Approximate values: calculated results with some random noise added.

Question: For TiPt8 on ZnO(10-10) (remark: this method failed its lab check), what is the electron barrier height in approximate r2SCAN with HSE06 band edges? Answer: -0.26 eV.
The value we adopt for the approximate r2SCAN+rVV10 work of separation per unit area of CdZnTe₂(100) [zincblende (110)] with an IrSb₃(110) overlayer is 0.90 J/m^2.
The approximate r2SCAN value of the binding energy between a solute atom and a vacancy (positive if favourable) for v_Ta-mediated Co_Ta diffusion in bcc Ta (Im-3m) is 0.36 eV.
In this work, the metastable Ec − ε(-3/-4) for a complex of a C-for-O substitution and a C-for-O substitution in monoclinic HfO₂ (P2₁/c) (remark: a level of C_O–C_O may be missing) at the approximate HSE06 level is 1.84 eV.
For BaSe₃(100)/ZnTe(111)B, approximate r2SCAN+rVV10 with HSE06 band edges gives the valence band discontinuity ΔEv (positive if higher in BaSe₃) as about -1.2 eV.
We report the approximate r2SCAN+rVV10 with HSE06 band edges conduction band discontinuity ΔEc (positive if higher in MgF₂) for P42/mnm MgF2(101) on P63/mmc WSe2(0001) as 2.69 eV.
